Estimates for ideal, clean interfaces

At the surrogate r2SCAN+rVV10 level, a film of monoclinic MoO2(100) on PdTe2(0001) shows a work of separation (WoS) of 0.6 J/m2.
According to surrogate r2SCAN+rVV10, a film of AlB2-type YSi2(10-10) on monoclinic MoO2(010) has a work of separation (WoS) of 1.9 J/m2.
According to surrogate r2SCAN+rVV10, a film of CoSi(100) on Bi4Se3(0001) has a work of separation (WoS) of 0.9 J/m2.
At the surrogate r2SCAN+rVV10 level, R-3c IrF3(10-14) on I-42d SiO2(100) shows a work of separation (WoS) of 3.4 J/m2.
According to surrogate r2SCAN+rVV10, Ru(0001) on Sn-ended SrSnO3(010) (orthorhombic perovskite structure) (remark: this method failed a lab check: a work of adhesion's change between two substrates) has an interfacial cleavage energy of 2.3 J/m2.
At the surrogate r2SCAN+rVV10 level, I-42d CuInS2(110) on F-43m ThNiSn(110) shows a work of separation (WoS) of 1.7 J/m2.
According to surrogate r2SCAN+rVV10, CuPd(110) bonded to NaTaO3(001) (remark: this method failed a lab check: a work of adhesion's change between two substrates) has an interfacial cleavage energy of 1.1 J/m2.
At the surrogate r2SCAN+rVV10 level, a film of hexagonal Co(0001) on Be(10-11) shows a work of separation (WoS) of 4.8 J/m2.
According to surrogate r2SCAN+rVV10, Fm-3m Pd(100) on Pm-3n V3Si(110) has a work of separation (WoS) of 5.1 J/m2.
At the surrogate r2SCAN+rVV10 level, Pm-3m SrMg(100) on I4/mmm Ca4Sb2O(001) (remark: this method failed a lab check: work of separation) shows a work of separation (WoS) of 0.7 J/m2.
According to surrogate r2SCAN+rVV10, a film of Ti5Se4(100) on MgBr2(0001) (remark: this method failed a lab check: work of separation) has a work of separation (WoS) of 0.2 J/m2.
According to surrogate r2SCAN+rVV10, a film of TaS2(0001) on YCuS2(001) (remark: this method failed a lab check: work of separation) has a work of separation (WoS) of 0.3 J/m2.
At the surrogate r2SCAN+rVV10 level, a film of ScSi(010) on Au(110) shows a work of separation (WoS) of 3.1 J/m2.
According to surrogate r2SCAN+rVV10, a film of CoGe2(110) on TiH2(101) has a work of separation (WoS) of 2.5 J/m2.
At the surrogate r2SCAN+rVV10 level, a film of Ta5B6(010) on Ag2GeS3(110) (remark: this method failed a lab check: work of separation) shows a work of separation (WoS) of 3.1 J/m2.
At the surrogate r2SCAN+rVV10 level, a film of Nb3S4(11-20) on BaSe(100) (remark: this method failed a lab check: work of separation) shows a work of separation (WoS) of 0.4 J/m2.
At the surrogate r2SCAN+rVV10 level, a film of Li2S(111) on RaF2(111) shows a work of separation (WoS) of 0.6 J/m2.
At the surrogate r2SCAN+rVV10 level, P6422 TaSi2(10-11) on I4/mcm Ta2B(101) shows a work of separation (WoS) of 4.6 J/m2.
According to surrogate r2SCAN+rVV10, NiAl(110) on AlF3(11−20) (rhombohedral trifluoride structure) (remark: this method failed a lab check: a work of adhesion's change between two substrates) has an interfacial cleavage energy of 0.5 J/m2.
At the surrogate r2SCAN+rVV10 level, a film of MnIr(110) on TiRu(111) shows a work of separation (WoS) of 4.6 J/m2.
At the surrogate r2SCAN+rVV10 level, P63/mmc WSe2(0001) on I4/mcm KInTe2(100) shows a work of separation (WoS) of 0.2 J/m2.
According to surrogate r2SCAN+rVV10, Fm-3m Th(110) on Pm-3m Ti3AlC(110) has a work of separation (WoS) of 3.1 J/m2.
At the surrogate r2SCAN+rVV10 level, Fdd2 Y3Ge5(010) on P63/mmc Ta3AlC2(0001) shows a work of separation (WoS) of 3.3 J/m2.
At the surrogate r2SCAN+rVV10 level, La(111) bonded to GaN(10−10) (remark: this method failed its lab check) shows an interfacial cleavage energy of 2.6 J/m2.